Estimates, from a fitted model

# ML-estimated bulk modulus [GPa]; ML-estimated mean atomic volume [Å³]
Ta0.01Nb0.99I5, 11.6 38.2
Nb$_2$Si$_2$Pt$_3$Sb$_2$, 170 17.18
Ti1.68Ni2Sn1.32, 143 15.32
Tm$_2$Ir$_2$S$_7$, 107 18.52
Ca0.1Ho0.9MnO3, 177 11.46
ErS$_2$, 93 19.40
RbO$_2$Cl, 18.7 19.89
Ti0.6Ce0.4O2, 157 12.28
AgSb$_7$, 46.0 28.5
SrTiF$_6$, 46.1 13.67
Ba$_2$NaCdF$_7$, 55 15.91
SnBiF$_5$, 33.3 15.82
InClO, 37.2 19.05
Sm$_{1.87}$Bi$_{0.13}$Ir$_2$O$_7$, 198 12.44
Rb(RuSb$_3$)$_4$, 93 24.1
HoSiNi, 117 16.74